At the ML-r2SCAN+rVV10 level, B3 BeTe(110)/bixbyite Dy2O3(110) (remark: this method failed a lab check) shows an ideal work of separation (W_sep) of 1.33 J m-2.

According to ML-r2SCAN+rVV10, Na12AlRh2N3F12 [C2/m] has a formation energy of -2.30 eV atom⁻¹.